# Learned estimates of DFT results for possibly hypothetical materials

We ran ML-DFT (r2SCAN) on La16Ge2IrRh49 (R32) and found that its volume is 18 Å³ per atom.

We ran ML-DFT (r2SCAN) on monoclinic Ni2SiP5 (C2/m, monoclinic) and found that its volume is 15 Å³ per atom.